Machine-learning estimates, not calculations

According to ML-HSE06, Ga at the Cu position adjacent to Ba at the Cu position in cuprite Cu₂O (remark: shallow levels aren't counted) has a transition level above valence band (+2/+1) of 0.75 eV. According to ML-HSE06, a N self-interstitial adjacent to Zn at the Si position in beta-Si₃N₄ has a binding energy (positive if they attract) (Fermi level at the conduction band's bottom) of -2.09 eV. At the ML-HSE06 level, Ta at the Hf position adjacent to Sc at the Hf position in monoclinic HfO₂ [P2₁/c] (remark: shallow levels aren't counted) shows a transition level above valence band (-1/-2) of 5.39 eV. According to ML-HSE06, substitutional F adjacent to substitutional B in cubic diamond (C) has a binding energy (positive if they attract) (B_C(-1) + F_C(+2) → B_C–F_C(+1)) of 4.2 eV. According to ML-predicted HSE06, As on In's site next to interstitial Cr in zinc-blende InP [F-43m] (remark: shallow levels aren't counted) has a transition level above valence band (+1/0) of 1.06 eV. At the estimated r2SCAN level, Brᵢ migration in wurtzite BeO [P6₃mc] (q=+1) shows a migration barrier of 1.68 eV. According to surrogate HSE06, Zn at the Sn position adjacent to Cl at the O position in rutile SnO₂ (remark: shallow levels aren't counted) has a transition level above valence band (0/-1) of 1.17 eV. According to surrogate r2SCAN, Reᵢ migration in ordered ferroelectric HfZrO₄ [Pc] (q=+1) has a migration barrier of 2.21 eV.